Surrogate-model predictions for known or invented materials (not simulated directly):

ML-HSE06+SOC run on AlP/In0.625Al0.25Ga0.125P on InP(001) (remark: this method failed a lab check) finished: hole barrier from the first layer into the second = -0.1 eV
ML-r2SCAN+rVV10 with HSE06 band edges run on Ag4TaRb2SbS8 in C2/m, No. 12, point defect Te_Sb (remark: further charges may be stable) finished: transition level above valence band (0/-1) = 0.7 eV
ML-r2SCAN meta-GGA run on BaYAgS3 in C2/m finished: electronic permittivity by r2SCAN = 6.0
ML-r2SCAN meta-GGA run on MgK2H4 in Pnma, No. 62 (remark: without LO-TO splitting) finished: highest zone-center phonon frequency = 1408 cm⁻¹
ML-HSE06 hybrid DFT run on Ce2Y10CrAs2IrO10 in Pmmn, No. 59 finished: predicted band gap = 0.0 eV
ML-r2SCAN meta-GGA run on PdNi2Sc5 in Pm-3, No. 200, point defect V_Ni⁰, at the Ni-rich extreme finished: formation energy = 1.5 eV
ML-r2SCAN meta-GGA run on In4Zn4Sr in P4_2/nmc, No. 137 finished: formation energy = -0.2 eV per atom
ML-r2SCAN+rVV10 with HSE06 band edges run on MoSi2(001) [I4/mmm]/BaCu4S3(010) [Cmcm] Schottky contact (remark: this method failed a lab check) finished: electron barrier = 0.3 eV
ML-r2SCAN meta-GGA run on (Mo,Ca)O_x-inserted amorphous SiO2/HfO2 (inserted cations: 50% Mo, 50% Ca) (remark: a learned potential made the glass; this method failed a lab check; the HfO2 is largely crystalline) finished: threshold shift = -0.52 V
ML-r2SCAN meta-GGA run on amorphous 63.2ZnO·14.9P2O5·21.8SnO2 (remark: a learned potential made the glass) finished: static dielectric constant = 11
ML-r2SCAN meta-GGA run on SnNiS in P2_13, No. 198, (100) surface plane finished: ionization potential = 4.9 eV
ML-r2SCAN meta-GGA run on SnOs2Zr3LaBaS in P4/nmm, No. 129 finished: plasma frequency = 2.9 eV